Machine-learning estimates, not calculations

## I4/mcm Fe$_2$B(101)/P4/mbm Nb$_3$Si$_2$(100) interface
estimated r²SCAN+rVV10 results
work of separation W$_{sep}$: 4.03 J m-2

## Imma BaAg$_2$(112)/Fm-3m Pb(110) interface
estimated r²SCAN+rVV10 results
work of separation W$_{sep}$: 1.26 J m-2

## Zn(0001) coating on LaScO$_3$(001)
estimated r²SCAN+rVV10 results
remark: this method failed a lab check: a work of adhesion's change between two substrates
work of separation W$_{sep}$: 0.87 J m-2

## R-3m Ba$_3$V$_2$O$_8$(0001)/R-3m B$_6$P(0001) interface
estimated r²SCAN+rVV10 results
work of separation W$_{sep}$: 0.34 J m-2

## Pm-3n W(100) on I41/a CaWO4(001)
estimated r²SCAN+rVV10 results
remark: this method failed a lab check: work of separation
work of separation W$_{sep}$: 2.09 J m-2

## I4/mmm Th2N2Te(101) on P-62m CaAgAs(10-10)
estimated r²SCAN+rVV10 results
work of separation W$_{sep}$: 1.38 J m-2

## Fddd TiSi2(111) on I41/amd Sn(101)
estimated r²SCAN+rVV10 results
work of separation W$_{sep}$: 1.37 J m-2

## R32 Ni$_3$S$_2$(10-11)/P6$_2$22 TaGe$_2$(10-11) interface
estimated r²SCAN+rVV10 results
work of separation W$_{sep}$: 1.74 J m-2

## Cmcm InI(010)/P6$_3$mc GaN(11-20) interface
estimated r²SCAN+rVV10 results
work of separation W$_{sep}$: 0.63 J m-2

## Fm-3m Rh(100)/Pnma FeB(110) interface
estimated r²SCAN+rVV10 results
work of separation W$_{sep}$: 4.5 J m-2

## 6H SiC(0001)B on P-3m1 PtS2(0001)
estimated r²SCAN+rVV10 results
work of separation W$_{sep}$: 0.81 J m-2

## Fm-3m LaN(100)/R-3 MgTiO$_3$(01-12) interface
estimated r²SCAN+rVV10 results
work of separation W$_{sep}$: 2.63 J m-2

## Ccce AuSn4(001) on F-43m BAs(111)B
estimated r²SCAN+rVV10 results
remark: this method failed a lab check: work of separation
work of separation W$_{sep}$: 1.45 J m-2

## I4/mmm Y$_2$BiO$_2$(103)/P6/mmm TaB$_2$(10-12) interface
estimated r²SCAN+rVV10 results
work of separation W$_{sep}$: 2.01 J m-2

## P4$_1$32 Ta$_3$Al$_2$C(100)/F-43m NiMnSb(110) interface
estimated r²SCAN+rVV10 results
work of separation W$_{sep}$: 3.04 J m-2

## Im-3m Mo(110)/Pnma LaGaO$_3$(100) interface
estimated r²SCAN+rVV10 results
remark: this method failed a lab check: work of separation
work of separation W$_{sep}$: 2.47 J m-2

## P4/mmm FeNi(100)/I4/mmm MoSi$_2$(001) interface
estimated r²SCAN+rVV10 results
work of separation W$_{sep}$: 3.93 J m-2

## Fm-3m KF(100)/R-3m GeSb$_2$Te$_4$(0001) interface
estimated r²SCAN+rVV10 results
work of separation W$_{sep}$: 0.22 J m-2

## F-43m GaAs(100)/Pnma SrZrO$_3$(001) interface
estimated r²SCAN+rVV10 results
work of separation W$_{sep}$: 1.02 J m-2

## Fd-3m LaMg$_2$(100)/I4$_1$/amd WB(112) interface
estimated r²SCAN+rVV10 results
work of separation W$_{sep}$: 2.86 J m-2

## P4/mmm CoPt(100)/Pm-3m AuZn(110) interface
estimated r²SCAN+rVV10 results
work of separation W$_{sep}$: 3.33 J m-2

## P6$_3$/mmc Hf(0001)/P6$_3$mc CdSe(0001)A interface
estimated r²SCAN+rVV10 results
remark: this method failed a lab check: work of separation
work of separation W$_{sep}$: 2.56 J m-2

## Pnma IrGe(011)/Pnnm Pd$_2$B(010) interface
estimated r²SCAN+rVV10 results
work of separation W$_{sep}$: 2.31 J m-2

## P-3m1 Ba$_3$MgNb$_2$O$_9$(01-11)/P4mm BaTiO$_3$(100) interface
estimated r²SCAN+rVV10 results
work of separation W$_{sep}$: 2.86 J m-2